Surrogate-model predictions for real and hypothetical materials (not calculations):

Calculations on Au2 Sb2 Sr3 (space group C2/m) with ML-DFT-r2SCAN (remark: without LO-TO splitting) yield a highest zone-center phonon of 156 cm-1.

With ML-r2SCAN on a learned potential's paths, we obtain for Biᵢ diffusion in Bi1 Te1 (space group P6₃/mmc) (path: the easiest) a migration barrier of 0.3 eV.

With ML-DFT-HSE06, we obtain for Ta3O2Nb4 (space group P3m1) an estimated band gap of 0.0 eV.

With ML-DFT-r2SCAN, we obtain for Bi5 Sn6 Te2 (010) (space group Pmmm) a work function of 4.2 eV.

Calculations on Ba1 S4 Y2 (space group P1̄) with ML-DFT-r2SCAN yield a mean linear thermal expansion at 300 K of 11 ppm/K.

With ML-DFT-r2SCAN, we obtain for ZrTi2InB (space group P4/mmm) a plasma frequency of 1.8 eV.

Calculations on NaAgLu2O4 (space group I-4) with ML-r2SCANh (remark: without LO-TO splitting) yield a highest zone-center phonon of 584 cm-1.

With ML-DFT-r2SCAN, we obtain for Ag2 Br1 Cl3 Cs4 F24 K2 (space group P4̄) (remark: without LO-TO splitting) a highest zone-center phonon of 660 cm-1.

Calculations on Bi1 Hf1 S6 Zr1 (space group Cmm2) with ML-DFT-HSE06 yield an estimated band gap of 0.0 eV.

With ML-DFT-r2SCAN, we obtain for the Ge impurity in W at T = 900 K a free energy of segregation to grain boundaries of -1.5 eV.

With ML-HSEsol, we obtain for Ti2Be30Ge2S35 (space group P-1) a static dielectric constant of 10.

With ML-r2SCAN with HSE06 band edges, we obtain for substitutional nitrogen on the gallium site (NGa) in Ga1 Gd3 O6 (space group R3̄) (remark: further charges may be stable) a transition level above valence band (0/-1) of 3.1 eV.